ML estimates (not first-principles results):

- MgBePoS (Pbam): ML-r2SCAN+rVV10 shifted to the HSE06 gap n_∞ 2.50